Estimated by a model fitted to DFT

TiAl(001)/VFeSb(110) interface by ML-predicted r2SCAN+rVV10 (remark: this method failed a lab check: work of separation) => work of separation 4.13 J/m²
PbZrO3(100)/Sc2Te3(001) interface by ML-predicted r2SCAN+rVV10 => work of separation 0.67 J/m²
Pm-3m LaB6(111) on Immm RbO(011) by ML-predicted r2SCAN+rVV10 (remark: this method failed a lab check: work of separation) => work of separation 0.39 J/m²
BaNbO3(100)/PdTe(10-11) interface by ML-predicted r2SCAN+rVV10 => work of separation 1.31 J/m²
Ta2N(10-10)/Ta3N5(001) interface by ML-predicted r2SCAN+rVV10 (remark: this method failed a lab check: work of separation) => work of separation 3.85 J/m²
HfB12(100)/LaZn5(10-10) interface by ML-predicted r2SCAN+rVV10 => work of separation 3.18 J/m²
LaNbO4(010)/polar orthorhombic ZrO2(210) interface by ML-predicted r2SCAN+rVV10 => work of separation 1.86 J/m²
Pnma Ru2Si(001) on I-42d CuAlSe2(110) by ML-predicted r2SCAN+rVV10 (remark: this method failed a lab check: work of separation) => work of separation 2.05 J/m²
Ni(111)/KH(100) interface by ML-predicted r2SCAN+rVV10 (remark: this method failed a lab check: work of separation) => work of separation 0.79 J/m²
Cu(100)/W2C(010) interface by ML-predicted r2SCAN+rVV10 => work of separation 3.79 J/m²
NiAl(110)/Li3Sb(110) interface by ML-predicted r2SCAN+rVV10 (remark: this method failed a lab check: work of separation) => work of separation 1.43 J/m²
Co2FeAl(110)/HfGeTe4(010) interface by ML-predicted r2SCAN+rVV10 (remark: this method failed a lab check: work of separation) => work of separation 1.03 J/m²